Output of a DFT surrogate for known or invented materials (not simulated directly)

an ML model of a learned potential gives Si0.47Y0.31Al0.22OxNy glass (N/(N+O) = 0.14) a ρ of 3.50 g/cc.

an ML model of a learned potential predicts that Ga3Ge39S19Si6Te33 glass has a ρ of 4.53 g/cc.

an ML model of a learned potential gives As27Ga11Ge26S36 glass a ρ of 3.94 g/cc.

an ML model of a learned potential predicts that amorphous La70Al30 oxide has a ρ of 5.34 g/cc.

an ML model of a learned potential gives As39S30Sb14Se17 glass a ρ of 3.99 g/cc.

an ML model of a learned potential predicts that amorphous Si27.3La7.3O65.5 has a ρ of 3.07 g/cc.

an ML model of a learned potential predicts that Si0.6Sr0.32Al0.08O1.64 glass has a ρ of 3.09 g/cc.

an ML model of a learned potential predicts that As79Se21 glass has a ρ of 4.49 g/cc.